# Values estimated by a neural network (not calculations)

When P4/nmm BaHfN2(001) on R-3c LaAlO3(01-12) is calculated with ML-r2SCAN+rVV10 with HSE06 band edges, the conduction offset (film less substrate) is -1.2 eV.
When a film of SrMg2N2 (10-11) (P-3m1) on GeS (100) (Pnma) is calculated with ML-r2SCAN+rVV10 with HSE06 band edges, the conduction offset (film less substrate) is 1.1 eV.
When Imma BaPbO3(121) on F-43m GaAs(110) is calculated with ML-r2SCAN+rVV10 with HSE06 band edges, the conduction offset (film less substrate) is -2.0 eV.
We ran ML-r2SCAN+rVV10 with HSE06 band edges on a film of CuGaSe2 (110) (I-42d) on BaF2 (111) (Fm-3m) and found that its conduction offset (film less substrate) is -2.7 eV.
When a film of SrTe (100) (Fm-3m) on ScNbO4 (010) (P2/c) is calculated with ML-r2SCAN+rVV10 with HSE06 band edges, the conduction offset (film less substrate) is 0.4 eV.
When a film of XeF4 (10-2) (P2_1/c) on CdSe (110) (F-43m) is calculated with ML-r2SCAN+rVV10 with HSE06 band edges, the conduction offset (film less substrate) is 0.7 eV.
We ran ML-r2SCAN+rVV10 with HSE06 band edges on a film of BaSiF6 (11-20) (R-3m) on AlSb (110) (F-43m) and found that its conduction offset (film less substrate) is 2.4 eV.
We ran ML-r2SCAN+rVV10 with HSE06 band edges on Pm-3m Sr3BiN(100) on P2/c ZnWO4(110), fit 2 and found that its conduction offset (film less substrate) is 0.3 eV.
When F-43m ZnTe(111)B on Pnma GeS(100) is calculated with ML-r2SCAN+rVV10 with HSE06 band edges, the conduction offset (film less substrate) is 0.8 eV.
We ran ML-r2SCAN+rVV10 with HSE06 band edges on a film of RuSb2 (110) (Pnnm) on B (11-20) (R-3m) and found that its conduction offset (film less substrate) is -2.1 eV.
We ran ML-r2SCAN+rVV10 with HSE06 band edges on a film of PbO (100) (Pbcm) on CuSbS2 (001) (Pnma), coincidence cell 2 and found that its conduction offset (film less substrate) is 1.2 eV.
When a film of KN3 (112) (I4/mcm) on AgCuS (010) (Cmcm) is calculated with ML-r2SCAN+rVV10 with HSE06 band edges, the conduction offset (film less substrate) is 3.1 eV.
When a film of BiTaO4 (110) (Pnna) on LaCuO2 (01-12) (R-3m) is calculated with ML-r2SCAN+rVV10 with HSE06 band edges, the conduction offset (film less substrate) is -0.9 eV.
When Fm-3m CaSe(100) on I-42d CuInSe2(110) is calculated with ML-r2SCAN+rVV10 with HSE06 band edges, the conduction offset (film less substrate) is 1.5 eV.
When a film of RbLaS2 (10-11) (R-3m) on KCl (110) (Fm-3m) is calculated with ML-r2SCAN+rVV10 with HSE06 band edges, the conduction offset (film less substrate) is -1.2 eV.
We ran ML-r2SCAN+rVV10 with HSE06 band edges on a film of SrO (100) (Fm-3m) on GaAs (100) (F-43m) and found that its conduction offset (film less substrate) is 0.7 eV.